Rough figures, taken from calculations and perturbed at random

[approximate hybrid DFT (HSE06)] baddeleyite-type hafnium oxide, Ta_{Hf}–Zr_{Hf} pair: (0/1-) defect level above the top of the valence band = 5.17 eV